Machine-learning estimates, not calculations

formula & method & remark & work of separation [J/m²] \\
\hline
P2₁/c Pd₇Se₂(001)/Pnma IrGe(011) stack & ML-predicted r²SCAN+rVV10 & - & 2.53 \\
I4/mmm In(101) on Cccm SrGa2Te4(110) & ML-predicted r²SCAN+rVV10 & this method failed a lab check: work of separation & 0.8 \\
P4/mbm Mo₃B₂(201)/Fm-3m Co₂MnSn(110) stack & ML-predicted r²SCAN+rVV10 & - & 4.37 \\
Fddd TiSi2(001) on Fm-3m YH2(111) & ML-predicted r²SCAN+rVV10 & - & 2.15 \\
Fm-3m Al(110)/I-42m Cu₂ZnGeSe₄(101) stack & ML-predicted r²SCAN+rVV10 & this method failed a lab check: work of separation & 1.31 \\
Pbcn Mo₂C(010)/P4₂/mnm GeO₂(110) stack & ML-predicted r²SCAN+rVV10 & this method failed a lab check: work of separation & 2.11 \\
Fm-3m PrH₂(110)/Pmmn TaNi₃(001) stack & ML-predicted r²SCAN+rVV10 & - & 2.44 \\
Ni(001)/corundum-type Ga₂O₃(11−20) & ML-predicted r²SCAN+rVV10 & this method failed a lab check: a work of adhesion's change between two substrates & 2.05 \\
Pnma Co2Si(101) on Fm-3m Al(100) & ML-predicted r²SCAN+rVV10 & - & 3.98 \\
Fm-3m K₂SnCl₆(110)/R3m InSe(0001) stack & ML-predicted r²SCAN+rVV10 & - & 0.14 \\
Fd-3m MgAl₂O₄(110)/P-4m2 InGaP₂(112) [zincblende (110)] stack & ML-predicted r²SCAN+rVV10 & - & 1.19 \\
Ca(001) on RuB2(110) (ruthenium diboride structure) & ML-predicted r²SCAN+rVV10 & this method has passed no lab check, and failed one on pairs that react & 2.46 \\
Be(0001)/TaN-terminated ε-TaN-type TaN(11−21) & ML-predicted r²SCAN+rVV10 & this method has passed no lab check, and failed one on pairs that react & 2.87 \\
Pm-3m SrHg(110)/Pnma PtSi(101) stack & ML-predicted r²SCAN+rVV10 & - & 2.2 \\
Pm-3m ScAl3(111) on P-3m1 Ti2O(10-10) & ML-predicted r²SCAN+rVV10 & - & 3.82 \\
R3c BiFeO₃(11-20)/R-3 CaSnO₃(10-14) stack & ML-predicted r²SCAN+rVV10 & - & 1.87 \\
Im-3m W(110) on Fd-3m LaNi2(100) & ML-predicted r²SCAN+rVV10 & - & 3.76 \\
R-3c LaCuO₃(11-20)/Fm-3m Rh(100) stack & ML-predicted r²SCAN+rVV10 & - & 2.85 \\
I41/a CaWO4(001) on Fd-3m C(110) & ML-predicted r²SCAN+rVV10 & - & 1.26 \\
Fm-3m LiH(100) on Im-3 IrP3(100) & ML-predicted r²SCAN+rVV10 & - & 0.47 \\
P6₃/mmc Ti₂AlN(10-10)/C2/m NbAs₂(10-1) stack & ML-predicted r²SCAN+rVV10 & - & 1.55 \\
Pm-3m HoTl(100)/Im-3m Fe(110) stack & ML-predicted r²SCAN+rVV10 & - & 3.38 \\
Pnna BiNbO4(010) on P-3m1 Er2O2Se(01-11) & ML-predicted r²SCAN+rVV10 & - & 0.43 \\
Fm-3m TaC(100)/P6₃/mmc Ti₂GaN(10-11) stack & ML-predicted r²SCAN+rVV10 & - & 2.16 \\
R-3m RbDyS₂(10-14)/Pnma NaMgF₃(010) stack & ML-predicted r²SCAN+rVV10 & - & 0.68 \\
Pm-3n Mo₃Si(110)/R-3m RbErO₂(10-14) stack & ML-predicted r²SCAN+rVV10 & this method failed a lab check: work of separation & 1.63 \\
P4/nmm HfSiS(001)/P6₂22 NbGe₂(0001) stack & ML-predicted r²SCAN+rVV10 & - & 1.04 \\
Ce(111)/RhSi(001) & ML-predicted r²SCAN+rVV10 & this method has passed no lab check, and failed one on pairs that react & 3.08 \\
Sr(111)/HfSiO₄(101) & ML-predicted r²SCAN+rVV10 & this method failed a lab check: a work of adhesion's change between two substrates & 1.41 \\
I4/mcm Nb₅Ge₃(101)/P2₁/m HfSe₃(10-1) stack & ML-predicted r²SCAN+rVV10 & this method failed a lab check: work of separation & 2.55 \\
I4/mmm WSi₂(110)/F-43m GaN(110) stack & ML-predicted r²SCAN+rVV10 & this method failed a lab check: work of separation & 2.29 \\
R-3m CdCl₂(0001)/Fm-3m NaCl(110) stack & ML-predicted r²SCAN+rVV10 & - & 0.17 \\